Estimated by a model fitted to DFT

formula  symmetry  case  functional  remark  result
diamond-cubic Ge  No. 227  lithium–antimony complex (Li_i–Sb_Ge)  ML-hybrid DFT (HSE06)  -  binding energy Eb for (Sb_Ge–Li_i)^2+ formed from Sb_Ge^1+ + Li_i^1+ (positive = bound) -0.3 eV
bixbyite O3Sc2  -  potassium–chlorine complex (K_i–Cl_i)  ML-predicted hybrid DFT (HSE06)  shallow levels aren't counted  (1+/0) defect level above the top of the valence band 3.59 eV
zinc-blende GaAs  F-43m  Si on Ga's site next to interstitial N  ML-predicted hybrid DFT (HSE06)  shallow levels aren't counted  (1+/0) defect level below the bottom of the conduction band 1.21 eV
sapphire (Al2O3)  -  magnesium–magnesium complex (Mg_Al–Mg_Al)  ML-estimated hybrid DFT (HSE06)  -  binding energy Eb for (Mg_Al–Mg_Al)^1+ formed from Mg_Al^0 + Mg_Al^1+ (positive = bound) 0.51 eV
HfSiO4  I41/amd  La on Hf's site next to Ni on Hf's site  surrogate hybrid DFT (HSE06)  -  binding energy Eb for (La_Hf–Ni_Hf)^1+ formed from La_Hf^1+ + Ni_Hf^0 (positive = bound) 0.89 eV
monoclinic HfO2  P21/c  Re on Hf's site next to interstitial Li  estimated hybrid DFT (HSE06)  shallow levels aren't counted  (3+/2+) defect level above the top of the valence band 2.38 eV
monoclinic O2Zr  No. 14  nickel–fluorine complex (Ni_i–F_O)  ML-hybrid DFT (HSE06)  -  binding energy Eb for neutral defects (positive = bound) 0.53 eV
B3 AlAs  -  tungsten–beryllium complex (W_Al–Be_Al)  ML-estimated hybrid DFT (HSE06)  -  binding energy Eb for neutral defects (positive = bound) 1.86 eV
beta-N4Si3  No. 176  vacancy–hafnium complex (V_N–Hf_Si)  ML-predicted hybrid DFT (HSE06)  -  binding energy Eb for (Hf_Si–V_N)^3+ formed from Hf_Si^0 + V_N^3+ (positive = bound) 1.05 eV
Cu2O  Pn-3m  C on O's site next to Ta on Cu's site  ML-predicted hybrid DFT (HSE06)  shallow levels aren't counted  (1+/0) defect level below the bottom of the conduction band 1.2 eV
cubic Y2O3  Ia-3  Zn on Y's site next to interstitial H  ML-estimated hybrid DFT (HSE06)  -  binding energy Eb for Fermi energy at mid-gap (positive = bound) 0.91 eV
GaInO4Zn  No. 10  iron–titanium complex (Fe_i–Ti_Ga), modeled as an ordered alloy  surrogate hybrid DFT (HSE06)  -  binding energy Eb for Fermi energy at mid-gap (positive = bound) -0.49 eV
4H-CSi  No. 186  interstitial iron diffusion, charge state +3  ML-DFT (r2SCAN)  -  migration barrier 2.75 eV
rhombohedral FOY  No. 166  interstitial antimony diffusion, charge state -1  ML-predicted DFT (r2SCAN)  -  migration barrier 1.58 eV
diamond cubic Si  Fd-3m  interstitial Mn next to interstitial Mn  ML-predicted hybrid DFT (HSE06)  -  binding energy Eb for neutral defects (positive = bound) 1.13 eV
cubic GaP  -  tungsten–silicon complex (W_Ga–Si_Ga)  ML-estimated hybrid DFT (HSE06)  shallow levels aren't counted  (3+/2+) defect level above the top of the valence band 0.2 eV